None of the values below was calculated or measured; each is a machine-learned estimate of what the named method would yield. Some random noise has been added.

In this work, the binding energy (positive if they attract) (between neutral defects) for a defect pair of a substitutional B atom and a substitutional Nb atom in Si at the estimated DFT-HSE06 level is 1.59 eV.
For the F interstitial trapped by a cluster of four Bi substituted next to a vacancy in diamond-cubic Ge (Fd-3m), the attachment energy (one extra neutral interstitial joining a neutral cluster, positive if bound) expected from estimated DFT-HSE06 is 0.8 eV.
We consider a substitutional bromine atom paired with a substitutional silicon atom in diamond-cubic germanium (Fd-3m, #227), for which the estimated DFT-HSE06 complex binding energy (neutral defects, energy released on pairing) is 0.6 eV.
Turning to diamond cubic silicon (Fd-3m, #227) containing one Hf atom in an interstitial position attached to the dopant-decorated vacancy Zn4V, the estimated DFT-HSE06 capture energy (drop in energy on adding one neutral interstitial to the neutral cluster) amounts to 2.31 eV.
With estimated DFT-HSE06, the association energy for neutral pair from neutral constituents (positive = bound) for a pair made of substitutional Ca on the Ge site and substitutional O on the Si site in zinc blende SiGe (F-43m, cubic, atomically ordered alloy) is 3.70 eV.
Density functional theory with estimated DFT-HSE06 puts the sequential binding energy (energy with which the preformed neutral cluster holds one further neutral interstitial) for an interstitial Hf atom attached to a cluster of three Sn substituted next to a vacancy in Si at 2.1 eV.
